Learned estimates of DFT results for materials that may not exist (not first-principles results):

1. TaNi2(001) [I4/mmm]/KInTe2(100) [I4/mcm] interface: ML-r2SCAN+rVV10 with HSE06 band edges (remark: this method failed a lab check) Schottky barrier Φ_n 0.25 eV
2. MgB2(10-10) [P6/mmm]/CaZrO3(001) [Pnma] interface: ML-r2SCAN+rVV10 with HSE06 band edges (remark: this method failed a lab check) Schottky barrier Φ_n 1.54 eV
3. Sb2Te(0001) [P-3m1]/Al2O3(01-12) [R-3c] interface: ML-r2SCAN+rVV10 with HSE06 band edges (remark: this method failed a lab check) Schottky barrier Φ_n 4.55 eV
4. LaGa2(10-11) [P6/mmm]/SiSe2(110) [Ibam] interface: ML-r2SCAN+rVV10 with HSE06 band edges (remark: this method failed a lab check) Schottky barrier Φ_n 0.26 eV
5. I41/amd Sn(100) on P21212 As2SO6(001): ML-r2SCAN+rVV10 with HSE06 band edges (remark: this method failed a lab check) Schottky barrier Φ_n 2.02 eV
6. IrO2(100) [P42/mnm]/La2Pd2O5(110) [P42/m] interface: ML-r2SCAN+rVV10 with HSE06 band edges (remark: this method failed a lab check) Schottky barrier Φ_n 1.52 eV
7. In(101) [I4/mmm]/Ba2PbO4(001) [I4/mmm] interface: ML-r2SCAN+rVV10 with HSE06 band edges (remark: this method failed a lab check) Schottky barrier Φ_n -0.18 eV
8. HfC(100) [Fm-3m]/GeO2(101) [P42/mnm] interface: ML-r2SCAN+rVV10 with HSE06 band edges (remark: this method failed a lab check) Schottky barrier Φ_n 0.65 eV